A fitted model's guesses

[ML-r2SCAN+U, with HSE06's ε∞] ZnCoSi2O6 (C2/c): ε(0) = 7.2
[ML-r²SCAN] largely disordered AuCd electrode on amorphous alumina (remark: a learned potential made the glass): unrelaxed interfacial separation energy per unit area = 0.82 J/m^2
[ML-r²SCAN] Sc2In3Ge2Au9 (R-3m): Drude plasma energy ħΩ_p = 4.29 eV
[ML-r2SCAN+rVV10] KLiMgSe2 (I-4m2): enthalpy of formation = -1.47 eV per atom
[ML-r²SCAN] Ba7ZnTa32O88 (P312): effective hole mass = 7.1 m₀
[ML-r2SCAN+U] Ca3ZnTi2O8 (P21): estimated band-gap energy = 3.15 eV
[ML-r²SCAN] Cs2Ba(SeO4)2 (R-3m): effective hole mass = 9.0 m₀
[ML-r²SCAN] Si3As4 (P6_3/m): effective hole mass = 0.40 m₀
[ML-r2SCAN+rVV10] La4Bi2SbAs (P2/m): estimated band-gap energy = 0.00 eV
[ML-r²SCAN] SrCuZnGa2 (I-4m2): bulk elastic modulus = 64 GPa
[an ML model of the study of adsorption in HSE06 (starting from r2SCAN+rVV10's structures)] Ni7Zn4Ca (001) surface (P4mm): HSE06 adsorption energy of CO = -1.45 eV
[ML-r²SCAN] La2RhPd3Cu4 (P-4m2): estimated band-gap energy = 0.00 eV